A fitted model's guesses.

film of Fm3̄m copper (100) on R3̄c aluminum fluoride (011̄2) | ML-r2SCAN+rVV10 with HSE06 band edges (remark: this method failed a lab check) | n-type Schottky barrier height: 1.82 eV
P4/mbm Mo3B2(100) on P21/m Bi2In4S9(001) | ML-r2SCAN+rVV10 with HSE06 band edges (remark: this method failed a lab check) | n-type Schottky barrier height: 0.51 eV
film of P2₁3 PtAl (110) on P4/nmm BaHfN₂ (001) | ML-r2SCAN+rVV10 with HSE06 band edges (remark: this method failed a lab check) | n-type Schottky barrier height: 0.53 eV
film of P2₁3 rhodium silicide (110) on Fm3̄m barium telluride (100) | ML-r2SCAN+rVV10 with HSE06 band edges (remark: this method failed a lab check) | n-type Schottky barrier height: 0.78 eV
film of P6₃/mmc lanthanum (0001) on Amm2 barium titanate (010) | ML-r2SCAN+rVV10 with HSE06 band edges (remark: this method failed a lab check) | n-type Schottky barrier height: 0.17 eV
film of Pm3̄m scandium trialuminide (100) on Pmn2₁ copper zinc silicon sulfide (110) | ML-r2SCAN+rVV10 with HSE06 band edges (remark: this method failed a lab check) | n-type Schottky barrier height: 1.28 eV
Fd-3m SrPd2(100) on P-3m1 Rb2PtC2(10-10) | ML-r2SCAN+rVV10 with HSE06 band edges (remark: this method failed a lab check) | n-type Schottky barrier height: 0.19 eV
P63/mmc Ti2InN(0001) on P21/c As2Se3(010) | ML-r2SCAN+rVV10 with HSE06 band edges (remark: this method failed a lab check) | n-type Schottky barrier height: 1.35 eV